Values estimated by a neural network for real and hypothetical materials (not first-principles results)

ML-HSE06 with spin–orbit coupling predicts that In0.5Ga0.5As/CdS0.875Se0.125 on InP(001) (remark: this method failed a lab check) has an electron barrier from the first layer into the second of 0.05 eV.
ML-HSE06 with spin–orbit coupling gives GaAs0.6875P0.3125/In0.625Al0.375Sb on AlAs0.375Sb0.625(001) (remark: this method failed a lab check) an electron barrier from the first layer into the second of 0.65 eV.
ML-HSE06 with spin–orbit coupling gives AlAs0.8125Sb0.1875/GaAs0.0625Sb0.9375 on InP(001) (remark: this method failed a lab check) an electron barrier from the first layer into the second of 0.22 eV.
ML-HSE06 with spin–orbit coupling predicts that In0.75Ga0.25As0.25P0.75/GaAsSb (Sb content 56.25%), strained to InP (001) (remark: this method failed a lab check) has an electron barrier from the first layer into the second of 0.26 eV.
ML-HSE06 with spin–orbit coupling gives InAlP (In content 62.5%)/GeSn (Sn content 6.25%), strained to Si (001) (remark: this method failed a lab check) an electron barrier from the first layer into the second of -0.07 eV.
ML-HSE06 with spin–orbit coupling predicts that InAlP (In content 81.25%)/ZnMgSe (Zn content 93.75%), strained to ZnTe (110) (remark: this method failed a lab check) has an electron barrier from the first layer into the second of 0.02 eV.
ML-HSE06 with spin–orbit coupling gives InP/In0.1875Al0.8125As0.25P0.75 on GaAs(110) (remark: this method failed a lab check) an electron barrier from the first layer into the second of 0.20 eV.
ML-HSE06 with spin–orbit coupling gives GaAsP (P content 31.25%)/InGaP (In content 25%), strained to GaAs (001) (remark: this method failed a lab check) an electron barrier from the first layer into the second of 0.08 eV.
ML-HSE06 with spin–orbit coupling gives CdSSe (Se content 43.75%)/In0.3125Al0.6875As0.8125Sb0.1875, strained to AlAs (110) (remark: this method failed a lab check) an electron barrier from the first layer into the second of 0.75 eV.
ML-HSE06 with spin–orbit coupling gives InGaSb (In content 31.25%)/AlAs, strained to GaAs (110) (remark: this method failed a lab check) an electron barrier from the first layer into the second of 0.35 eV.
ML-HSE06 with spin–orbit coupling gives InGaP (In content 31.25%)/SiGe (Ge content 28.125%), strained to Si0.25Ge0.75 (001) (remark: this method failed a lab check) an electron barrier from the first layer into the second of -0.62 eV.
ML-HSE06 with spin–orbit coupling gives AlAsP (P content 75%)/ZnSe, strained to GaAs (110) (remark: this method failed a lab check) an electron barrier from the first layer into the second of 0.05 eV.
ML-HSE06 with spin–orbit coupling predicts that InAlAs (In content 75%)/In0.375Al0.375Ga0.25As, strained to In0.3125Ga0.6875As (001) (remark: this method failed a lab check) has an electron barrier from the first layer into the second of 0.25 eV.
ML-HSE06 with spin–orbit coupling predicts that AlAs/ZnS0.625Te0.375 on Ge(110) (remark: this method failed a lab check) has an electron barrier from the first layer into the second of -0.05 eV.
ML-HSE06 with spin–orbit coupling gives Hg0.375Mg0.625Se/InP0.8125Sb0.1875 on In0.375Al0.625As(001) (remark: this method failed a lab check) an electron barrier from the first layer into the second of 0.11 eV.
ML-HSE06 with spin–orbit coupling gives InAlP (In content 81.25%)/InAsP (P content 43.75%), strained to AlSb (110) (remark: this method failed a lab check) an electron barrier from the first layer into the second of -0.32 eV.
ML-HSE06 with spin–orbit coupling gives AlGaN (Al content 18.75%)/In0.0625Al0.25Ga0.6875N, strained to ZnO (10−10) (remark: this method failed a lab check) an electron barrier from the first layer into the second of -0.08 eV.
ML-HSE06 with spin–orbit coupling predicts that ZnS0.5Te0.5/GaAs0.375P0.625 on GaP(110) (remark: this method failed a lab check) has an electron barrier from the first layer into the second of 0.10 eV.
ML-HSE06 with spin–orbit coupling predicts that AlGaAs (Al content 37.5%)/GaAs, strained to ZnS0.3125Se0.6875 (001) (remark: this method failed a lab check) has an electron barrier from the first layer into the second of -0.25 eV.
ML-HSE06 with spin–orbit coupling gives InAsP (P content 37.5%)/InAlSb (In content 25%), strained to InP (001) (remark: this method failed a lab check) an electron barrier from the first layer into the second of 0.84 eV.
ML-HSE06 with spin–orbit coupling predicts that In0.0625Al0.5Ga0.4375As0.1875Sb0.8125/In0.625Al0.375As0.8125Sb0.1875 on AlSb(001) (remark: this method failed a lab check) has an electron barrier from the first layer into the second of -0.66 eV.
ML-HSE06 with spin–orbit coupling predicts that In0.75Al0.25As0.875Sb0.125/HgCdS (Hg content 12.5%), strained to GaSb (001) (remark: this method failed a lab check) has an electron barrier from the first layer into the second of -0.06 eV.
ML-HSE06 with spin–orbit coupling gives In0.75Al0.125Ga0.125As/InAs0.1875P0.8125 on InAs(001) (remark: this method failed a lab check) an electron barrier from the first layer into the second of 0.22 eV.
ML-HSE06 with spin–orbit coupling gives GaAs0.875P0.125/Si0.125Ge0.75Sn0.125 on Ge(110) (remark: this method failed a lab check) an electron barrier from the first layer into the second of -0.17 eV.
ML-HSE06 with spin–orbit coupling predicts that In0.3125Al0.6875Sb/In0.25Al0.75As0.25Sb0.75 on GaAs(001) (remark: this method failed a lab check) has an electron barrier from the first layer into the second of 0.07 eV.
ML-HSE06 with spin–orbit coupling gives MgTe/Cd0.875Mg0.125S0.25Se0.75, strained to InP0.5625Sb0.4375 (110) (remark: this method failed a lab check) an electron barrier from the first layer into the second of -1.58 eV.
ML-HSE06 with spin–orbit coupling predicts that SiGe (Ge content 90.625%)/InGaAs (In content 68.75%), strained to InP (110) (remark: this method failed a lab check) has an electron barrier from the first layer into the second of -0.04 eV.
ML-HSE06 with spin–orbit coupling predicts that GaAsSb (Sb content 43.75%)/Zn0.125Mg0.875S0.0625Se0.9375, strained to GaAs (001) (remark: this method failed a lab check) has an electron barrier from the first layer into the second of 0.17 eV.
ML-HSE06 with spin–orbit coupling predicts that InAlAs (In content 25%)/Al0.375Ga0.625As0.8125Sb0.1875, strained to InP (001) (remark: this method failed a lab check) has an electron barrier from the first layer into the second of -0.19 eV.
ML-HSE06 with spin–orbit coupling gives InAs/Al0.75Ga0.25As0.9375P0.0625, strained to In0.5625Ga0.4375As (110) (remark: this method failed a lab check) an electron barrier from the first layer into the second of 0.79 eV.
ML-HSE06 with spin–orbit coupling gives InGaAs (In content 81.25%)/Zn0.375Cd0.1875Mg0.4375S0.375Se0.625, strained to InP (001) (remark: this method failed a lab check) an electron barrier from the first layer into the second of 0.83 eV.
ML-HSE06 with spin–orbit coupling predicts that AlSb/Al0.875Ga0.125As0.1875Sb0.8125, strained to InAs0.75Sb0.25 (001) (remark: this method failed a lab check) has an electron barrier from the first layer into the second of -0.16 eV.